Surrogate-model predictions (not calculations).

Rh (001) bonded to polar orthorhombic hafnia-structured ZrO2 (110) by ML-r2SCAN+rVV10 with HSE06 band edges -> barrier height Φ_Bn 2.59 eV
NaMg2Si4As7 (P21) by ML-DD-r2SCANH with spin-orbit coupling -> estimated energy band gap 1.89 eV
tetragonal Ca10Al3InTe12 (I-4) by ML-r²SCAN -> incompressibility 33.7 GPa
tetragonal MgBa2O6 (P4_2/mnm), Mg–Ba antisite pair, charge: 0 by ML-r²SCAN -> antisite pair formation energy (nearby sites) 2.77 eV
Zr (0001) bonded to B-terminated HfB2 (0001) by ML-r2SCAN+rVV10 (remark: this method failed a lab check) -> reversible work per unit area to separate the interface into two free surfaces 6.35 J/m^2
orthorhombic ZnGeSiO5 (Pcca) by ML-r²SCAN -> hole effective mass 4.1 m_0
ML MoSe2/Sc (0001) interface by ML-r2SCAN+rVV10 with HSE06 band edges (remark: this method failed a lab check) -> barrier height Φ_Bn 0.71 eV
Ge (001)–PdGe interface by ML-r2SCAN with HSE06 band edges (remark: this method failed a lab check) -> barrier height Φ_Bn 0.68 eV
hexagonal Ta3GeC2 (P6_3/mmc) by ML-r²SCAN -> plasma frequency 4.87 eV
tetragonal Cs2PdSi5S12 (I4/mcm), As-on-S substitution (As_S) by an ML model of the study of a defect (r2SCAN, against HSE06's band edges) (remark: further charges may be stable) -> ΔH_f of the defect at E_F = E_VBM + E_g/2 in its most favorable growth limit 1.72 eV
orthorhombic Rb2LiNd(DyO3)2 (Pbcm) by ML-r²SCAN (remark: without LO-TO splitting) -> highest Γ-point phonon frequency 642 cm-1
Cu2ZnSnSeS3 (P1), Mg on Cu's site by ML-HSE (remark: further charges may be stable) -> donor level (0/+) above E_v 1.13 eV
rhombohedral Fr2CdZn3F12 (R-3m) by ML-HSE -> estimated energy band gap 0.00 eV
hexagonal ordered Ba0.5Ca0.5S (10-14) (P6_3/mmc) by ML-r²SCAN -> specific surface energy 0.51 J/m^2
Zn2Ti5N3 (R-3m) by ML-GGA-PBEsol -> electrical resistivity at 300 K 63 μΩ-cm
interface of LaGa0.75Sc0.25O3 with KNbO3, coherently strained to (001)-oriented AgNbO3 by an ML model of a dielectric-dependent hybrid+SOC (remark: this method failed a lab check) -> ΔE_c (second layer relative to the first layer) -3.55 eV